Estimated by a model fitted to DFT

| Formula | Functional | Remark | Result |
|---|---|---|---|
| F-43m ScNiBi(110) on P42/mnm MnO2(110) | estimated r²SCAN+rVV10 | - | work of separation (WoS) 2.5 J/m^2 |
| MoO2(100) [P2_1/c]/KBiS2(11-20) [R-3m] junction | estimated r²SCAN+rVV10 | this method failed a lab check: work of separation | work of separation (WoS) 0.6 J/m^2 |
| Ag(001) in contact with calcium hexaboride-structured LaB6(111) | estimated r²SCAN+rVV10 | this method has passed no lab check, and failed one on pairs that react | interfacial cleavage energy 1.4 J/m^2 |
| Pb(111) in contact with Sn-terminated orthorhombic perovskite-structured SrSnO3(010) | estimated r²SCAN+rVV10 | this method failed a lab check: a work of adhesion's change between two substrates | interfacial cleavage energy 0.9 J/m^2 |
| Pnma TcP3(100) on R-3c Cr2O3(10-11) | estimated r²SCAN+rVV10 | - | work of separation (WoS) 1.9 J/m^2 |
| Pb(001) on TiSi2(001) (C49 structure) | estimated r²SCAN+rVV10 | this method has passed no lab check, and failed one on pairs that react | interfacial cleavage energy 1.2 J/m^2 |
| Ta2Si(101) [I4/mcm]/CuBSe2(101) [I-42d] junction | estimated r²SCAN+rVV10 | this method failed a lab check: work of separation | work of separation (WoS) 2.4 J/m^2 |
| Pr2O2Te(103) [I4/mmm]/BiCuS2(001) [Pnma] junction | estimated r²SCAN+rVV10 | - | work of separation (WoS) 0.8 J/m^2 |
| Fe(110) in contact with anti-anatase-structured Mo2N(100) | estimated r²SCAN+rVV10 | this method has passed no lab check, and failed one on pairs that react | interfacial cleavage energy 4.1 J/m^2 |
| PbClF(001) [P4/nmm]/CaTe(100) [Fm-3m] junction | estimated r²SCAN+rVV10 | - | work of separation (WoS) 0.3 J/m^2 |
| I-42m Cu2CdSnTe4(001) on Fm-3m MgSe(100) | estimated r²SCAN+rVV10 | - | work of separation (WoS) 0.4 J/m^2 |
| Nb(110) [Im-3m]/NbRh3(110) [Pm-3m] junction | estimated r²SCAN+rVV10 | - | work of separation (WoS) 5 J/m^2 |
| MoN(10-10) [P6_3mc]/AuBr(001) [P4_2/ncm] junction | estimated r²SCAN+rVV10 | this method failed a lab check: work of separation | work of separation (WoS) 0.7 J/m^2 |
| ScAl3(110) [Pm-3m]/CaZrO3(001) [Pnma] junction | estimated r²SCAN+rVV10 | this method failed a lab check: work of separation | work of separation (WoS) 1.9 J/m^2 |
| P-6m2 WN(0001) on I4/mcm Ta2Si(101) | estimated r²SCAN+rVV10 | - | work of separation (WoS) 6.2 J/m^2 |
| P-6m2 TaN(10-10) on Fm-3m ZrN(100) | estimated r²SCAN+rVV10 | - | work of separation (WoS) 2.2 J/m^2 |